formula  symmetry  system  theory  remark  result
KAcLaTe2As  P-3m1  (10-13) surface, from the bulk band edges  ML-HSE06  -  E_vac − E_VBM 4.55 eV
crystalline W3Y on amorphous HfO2  -  -  ML-r2SCAN  a learned potential made the glass  unrelaxed W_sep 3.68 J m-2
glassy Fe78Zr19C3 (at.%)  -  -  ML-r2SCAN  a learned potential made the glass; the modulus is about 15% above a fully relaxed glass's  elastic modulus 121 GPa
In4SbP3  Amm2  neutral P vacancy, P-rich  ML-r²SCAN+rVV10  -  formation energy E_f 2.31 eV
CaNiSi2  Cmcm  -  ML-r2SCAN  -  predicted bandgap energy 0.00 eV
SiO2–Ta2O5–La2O3 glass (71 mol% SiO2, 15.5 mol% Ta2O5, 13.5 mol% La2O3)  -  -  ML-r2SCAN  a learned potential made the glass  static k value 10.0
amorphous Y2O3 on monolayer MoS2  -  -  ML-r²SCAN with hybrid band edges  a learned potential made the glass; this method failed a lab check  electron barrier height 3.39 eV
orthorhombic Hf1 O1 Ti2  Cmmm, No. 65  (110)-oriented surface  ML-r2SCAN  -  E_surf 2.31 J m-2
junction between CdS0.25Te0.75 and MgSe, coherently strained to (001)-oriented CdS0.25Te0.75  -  -  ML-HSE06 with spin–orbit coupling  this method failed a lab check  CBO (MgSe relative to CdS0.25Te0.75) 0.79 eV
orthorhombic Cr3 Ge3 In1 Mn2 Se17  P2_12_12_1, No. 19  -  ML-DD-RSH-CAM with spin-orbit coupling  -  predicted bandgap energy 1.16 eV
trigonal In1 P1 Sr1  P3m1, No. 156  (11-20)-oriented surface  ML-r²SCAN+rVV10  -  E_surf 0.84 J m-2
triclinic Cl10 S1 Th1  P-1, No. 2  -  ML-r²SCAN+rVV10  -  effective hole mass 6.2 mₑ
AlAs0.5Sb0.5/InAs0.8125Sb0.1875 on InP(001)  -  -  ML-HSE06 with spin–orbit coupling  this method failed a lab check  VBO (AlAs0.5Sb0.5 relative to InAs0.8125Sb0.1875) -0.44 eV
knorringite (Mg3Cr2Si3O12)  -  -  ML-r²SCAN+U  -  modulus of rigidity 80 GPa
SrSe(100) deposited on SrGd2O4(001)  -  -  ML-r²SCAN+rVV10 with HSE06 band edges  4f levels left out  VBO (SrSe relative to SrGd2O4) 1.34 eV
PaAs(100) deposited on BaMoO4(001), lattice match 2  -  -  ML-r²SCAN+rVV10  this method failed a lab check  work of separation W_sep 1.17 J m-2
monoclinic Cu1 La2 Te4  P2_1/m, No. 11  -  ML-r²SCAN+rVV10  -  free-carrier plasma frequency 3.39 eV
Si0.77Ta0.23O1.15N0.65 glass  -  -  ML-r2SCAN  a learned potential made the glass  static k value 8.1
Sr3LaMg4  P4/mmm  (113) surface  ML-r2SCAN  -  E_surf 0.64 J m-2
monoclinic Ba2 Co2 O3  C2/m, No. 12  -  ML-HSE06  -  high-frequency dielectric constant 4.79
glassy La66Hf34 (at.%)  -  -  ML-r2SCAN  a learned potential made the glass  formation energy 0.14 eV per atom
monoclinic N3 Sn1 Sr2 Y1  P2_1/m, No. 11  native Y interstitial, growth conditions giving the lowest defect formation energy  ML-r²SCAN with HSE06 band edges  further charges may be stable  defect formation energy with E_F halfway between the VBM and CBM 4.25 eV
triclinic Ag3 Cu1 Sr2 Zn4  P-1, No. 2  -  ML-r2SCAN  -  free-carrier plasma frequency 4.81 eV
Ti8C2N3  C2/m  (111) surface  ML-r2SCAN  -  work function Φ 3.41 eV
ScPt(110)/AlSb(110)  -  -  ML-r²SCAN+rVV10 with HSE06 band edges  this method failed a lab check  Schottky barrier height for electrons 0.86 eV
PdSe2 monolayer contacted by Ni(111)  -  -  ML-r²SCAN+rVV10  -  unrelaxed work of adhesion 2.60 J m-2
tetragonal ZrGeO4 (zirconium germanate)  I4_1/amd, No. 141  native O interstitial  an ML model of the study of a defect (r²SCAN, against HSE06's band edges)  further charges may be stable  E_f(defect) at E_F = (E_V + E_C)/2 for the most favorable chemical potentials 3.11 eV
CaSO4  P21/c  -  ML-r2SCAN  without LO-TO splitting  top zone-centre optical mode 1203 cm^-1
amorphous Cr51Al36La13 oxide  -  -  ML-r²SCAN+rVV10  a learned potential made the glass  dens. 4.24 g cm⁻³
amorphous La45Hf33Ti22 oxide  -  -  ML-r²SCAN+rVV10  a learned potential made the glass  elastic modulus 103 GPa
Nb0.6Ti0.4O2.3/GaSb interface  -  -  ML-r²SCAN with hybrid band edges  a learned potential made the glass; this method failed a lab check  electron barrier height 0.73 eV
monoclinic O8 Sr2 Ti3  C2/m, No. 12  Mg at the Sr position, growth conditions giving the lowest defect formation energy  ML-r²SCAN with HSE06 band edges  further charges may be stable  defect formation energy with E_F halfway between the VBM and CBM 0.91 eV